ML estimates.

cubic FeCo (110)/hexagonal Sm (0001) by ML-r²SCAN+rVV10 (remark: this method failed a lab check) → work of separation 3.3 J/m²
monoclinic BiVO4 (110)/hexagonal Ru (10-10) by ML-r²SCAN+rVV10 (remark: this method failed a lab check) → work of separation 1.7 J/m²
face-centered cubic Pt (111)/orthorhombic Ca2SnO4 (010) by ML-r²SCAN+rVV10 (remark: this method failed a lab check) → work of separation 1.8 J/m²
cubic VN (100)/orthorhombic Ba3P4 (010) by ML-r²SCAN+rVV10 (remark: this method failed a lab check) → work of separation 0.8 J/m²
cubic MgPd (100)/orthorhombic ScGe2 (010) by ML-r²SCAN+rVV10 (remark: this method failed a lab check) → work of separation 3.5 J/m²
cubic K2SiF6 (111)/tetragonal Ba2ZrO4 (001) by ML-r²SCAN+rVV10 (remark: this method failed a lab check) → work of separation 0.4 J/m²
cubic YMg (100)/olivine-type BeAl2O4 (100) by ML-r²SCAN+rVV10 (remark: this method failed a lab check) → work of separation 2.4 J/m²
tetragonal Cu2CdSnS4 (001)/trigonal Nd2O2S (0001) by ML-r²SCAN+rVV10 (remark: this method failed a lab check) → work of separation 0.7 J/m²
pyrite CuS2 (100)/tetragonal ZnF2 (100) by ML-r²SCAN+rVV10 (remark: this method failed a lab check) → work of separation 0.3 J/m²
P-4m2 AlGaAs2(001) [zincblende (100)] on P-31m InSiTe3(0001) by ML-r²SCAN+rVV10 (remark: this method failed a lab check) → work of separation 0.3 J/m²
cubic BeS (110)/tetragonal CuGaSe2 (110) by ML-r²SCAN+rVV10 (remark: this method failed a lab check) → work of separation 0.5 J/m²
hexagonal C (0001)/orthorhombic BeSiN2 (010) by ML-r²SCAN+rVV10 (remark: this method failed a lab check) → work of separation 0.4 J/m²
rhombohedral PdCoO2 (01-12)/fluorite-type PtIn2 (111) by ML-r²SCAN+rVV10 (remark: this method failed a lab check) → work of separation 1.4 J/m²
tetragonal NbAs (001)/hexagonal WC (10-10) by ML-r²SCAN+rVV10 (remark: this method failed a lab check) → work of separation 5.2 J/m²
R-3m NaTlO2(10-14) on I-42d CuPN2(101) by ML-r²SCAN+rVV10 (remark: this method failed a lab check) → work of separation 1.5 J/m²
cubic Xe (100)/cubic BaSnO3 (100), fit 3 by ML-r²SCAN+rVV10 (remark: this method failed a lab check) → work of separation 0.2 J/m²